Machine-learning estimates, not calculations

[ML-estimated r2SCAN+rVV10] hexagonal La (0001) grown on V2AlC (10-10): W_sep = 2.2 J/m²
[ML-estimated r2SCAN+rVV10] WC (10-11) grown on HgCdO2 (11-1) (remark: this method failed a lab check: work of separation): W_sep = 2.9 J/m²
[ML-estimated r2SCAN+rVV10] Fm-3m Ca(111) on P-3m1 CaI2(0001) (remark: this method failed a lab check: work of separation): W_sep = 0.2 J/m²
[ML-estimated r2SCAN+rVV10] NiGe (001) grown on RbLaO2 (10-14) (remark: this method failed a lab check: work of separation): W_sep = 1 J/m²
[ML-estimated r2SCAN+rVV10] ZrMo2 (100) grown on FeNi3 (100): W_sep = 4.7 J/m²
[ML-estimated r2SCAN+rVV10] Gd3NbO7 (010) grown on RbLaO2 (10-14): W_sep = 1.2 J/m²
[ML-estimated r2SCAN+rVV10] Fm-3m Li3Sb(111) on I4/m Ga2Te5(100): W_sep = 0.5 J/m²
[ML-estimated r2SCAN+rVV10] YB2 (11-20) grown on CrB (010): W_sep = 4 J/m²
[ML-estimated r2SCAN+rVV10] P21/m Nb2Se3(10-1) on Pm-3m MgAg(100): W_sep = 1.3 J/m²
[ML-estimated r2SCAN+rVV10] TiH2 (112) grown on CoGe2 (201): W_sep = 2.1 J/m²
[ML-estimated r2SCAN+rVV10] SrSn (010) grown on ScAl3 (111): W_sep = 1.1 J/m²
[ML-estimated r2SCAN+rVV10] NdS (100) grown on TiSb2 (101): W_sep = 1.2 J/m²
[ML-estimated r2SCAN+rVV10] Nb2B3 (010) grown on V (100): W_sep = 4.4 J/m²
[ML-estimated r2SCAN+rVV10] Fm-3m Au(111) on Fm-3m TaC(100): W_sep = 1.7 J/m²
[ML-estimated r2SCAN+rVV10] K (110) grown on ZrW2 (110): W_sep = 1.1 J/m²
[ML-estimated r2SCAN+rVV10] SnNb2O6 (100) grown on WS2 (0001): W_sep = 0.2 J/m²